Rough figures, taken from calculations and perturbed at random

Be<sub>i</sub>–Zn<sub>Ga</sub> in wurtzite gallium(III) nitride was studied in approximate HSE, where its binding energy of the complex (Zn<sub>Ga</sub><sup>-1</sup> + Be<sub>i</sub><sup>+2</sup> -> (Zn<sub>Ga</sub>-Be<sub>i</sub>)<sup>+1</sup>, positive means attraction) equals 1.53 eV.
Within approximate HSE, B on C's site next to N on C's site in 4H-SiC (P63mc) is found to have a binding energy of the complex (n-type limit, E<sub>F</sub> = E<sub>c</sub>, positive means attraction) of 0.54 eV.
Within approximate HSE, a vacancy of O next to interstitial H in θ-Al2O3 (C2/m) (remark: the atom fills the vacancy) is found to have a binding energy of the complex (Va<sub>O</sub><sup>0</sup> + H<sub>i</sub><sup>+1</sup> -> (Va<sub>O</sub>-H<sub>i</sub>)<sup>+1</sup>, positive means attraction) of 2.13 eV.